Estimates, from a fitted model

ML-estimated volume per atom [Å³]
KSc, 44.7
Ca4RhB3O10, 11.51
TlMgCl3, 25.0
Sr3Si2P4, 24.8
Ba2Ca2GeSbO, 28.8
CrH12IP4Br2 [C2/m], 15.57
Mn4GeAs4H12O22, 10.39
Pt3K2OF12, 14.57